Mn2Ag2PdPt4 in F-43m, No. 216, neutral vacancy on the Pd sublattice (VPd), Pd-rich
functional: ML-r²SCAN
ΔE_f: 1.18 eV

a-C97Al3 (ρ = 2.987 g/cm³)
functional: ML-r2SCAN+rVV10
remark: a learned potential made the glass
formation energy relative to the pure elements: 0.57 eV atom⁻¹

Ba6Pd3O in Cmc2_1, No. 36, (010)-oriented surface
functional: ML-r2SCAN+rVV10
vacuum work function: 2.32 eV

Pmmn Ag3Sn(001) on P63mc BeO(11-20), fit 2
functional: ML-r2SCAN+rVV10
remark: this method failed a lab check
work of separation: 0.43 J m-2

Ga4Mo5O17 in P-1, No. 2
functional: ML-r²SCAN
high-frequency dielectric constant ε_∞ (r2SCAN): 7.23

Cu2MgSnTe4 in I-42m, No. 121, Zn atom occupying a Cu lattice site (ZnCu), in the growth that favours it most
functional: ML-r2SCAN+rVV10 with HSE06 band edges
remark: further charges may be stable
defect formation energy E^f for a mid-gap Fermi level: 0.40 eV

β-Ga2O3(001) with a Li overlayer
functional: ML-r²SCAN
interfacial energy: -5.75 J m-2

Ag2HgSiSe4 in Pc, No. 7, temperature: 300
functional: ML-r²SCAN
isotope-pure κ_ph at T = 300 K, averaged over directions (BTE, r2SCAN): 0.257 W/(m K)

V2Te9 in C2/c, No. 15
functional: ML-r2SCAN+rVV10
m_e*: 1.11 m_0

amorphous GexTi1−xO2 (x = 0.6)/Ge7Sn interface
functional: ML-r2SCAN with hybrid band edges
remark: a learned potential made the glass; this method failed a lab check
CBO (Ge0.6Ti0.4O2 relative to Ge7Sn): 2.05 eV

CaSiSe3 in P6_3/mmc, No. 194
functional: ML-r2SCAN+rVV10
predicted band gap: 0.05 eV

CHg7 in P-6m2
functional: ML-r²SCAN
formation energy per atom: 0.20 eV atom⁻¹